Zr3B2Bi(0001) [No. 194] by ML-DFT-r2SCAN => surface energy σ 1.1 J/m^2
sodium bismuth chloride (NaBi3Cl8) [No. 71], (110) surface plane by ML-r2SCAN+rVV10 => surface energy σ 0.2 J/m^2
TiPt3Al2 [Pmmm] by ML-DFT-r2SCAN => modulus of rigidity (G) 85 GPa
yttrium molybdenum oxide (Y3MoO6) [No. 148] by ML-DFT-r2SCAN => estimated bandgap 2.0 eV
non-crystalline yttrium silicon oxynitride (Y0.54Si0.46O1.507N0.149) by ML-DFT-r2SCAN (remark: a learned potential made the glass) => estimated E_gap (incl. tail states) 4.0 eV
CoBr2·2H2O [Immm] by ML-r2SCAN+rVV10 => m_e* 19 mₑ
cubic Nb3Pt (111) on top of hexagonal CaAgP (10-10) by ML-r2SCAN+rVV10 with HSE06 band edges (remark: this method failed a lab check) => n-type SBH 0.0 eV
Au (111) on BaO (001) by ML-r2SCAN+rVV10 with HSE06 band edges => n-type SBH 2.6 eV